MgW7 (P4/mmm), (312) surface by ML-PBEsol -> workfunction 4.22 eV
AcIr2Ag4 (P42/mnm), (310) surface by ML-r2SCAN -> workfunction 3.93 eV
intermetallic BaAgCo2 (P4/nmm), (102) face by ML-r2SCAN -> workfunction 2.84 eV
calcium nickel platinum antimonide Ca2NiPt3Sb4 (P-4m2), (210) face by ML-r2SCAN -> workfunction 4.12 eV
LaNiSiN (P4/nmm), (201) surface by ML-r2SCAN -> workfunction 2.92 eV
NbRh3 (P63/mmc), (10-12) surface by ML-r2SCAN -> workfunction 4.48 eV
intermetallic Ag4Au2Ga (P2), (100) face by ML-r2SCAN -> workfunction 4.49 eV
NbMn2In4 (P4/mmm), (001) surface by ML-r2SCAN -> workfunction 4.14 eV
intermetallic KIr6 (Cmmm), (010) face by ML-r2SCAN -> workfunction 1.87 eV
ZrIr2Pd2 (Cmmm), (110) surface by ML-r2SCAN -> workfunction 4.60 eV
intermetallic ZrTaGa4 (C2/m), (20-3) face by ML-r2SCAN -> workfunction 4.24 eV
intermetallic ZrTi3V8 (Cm), (20-1) face by ML-r2SCAN -> workfunction 3.61 eV